Surrogate-model predictions

P63/mmc Hf(0001)/Cmcm VB(010) was studied in estimated r2SCAN+rVV10, where its work of separation equals 5.2 J/m².